Machine-learning estimates (not first-principles results).

[ML-r²SCAN+rVV10] KFe₂TeOsO₈(001) surface in Aem2, from the bulk band edges: VBM depth below vacuum = 3.7 eV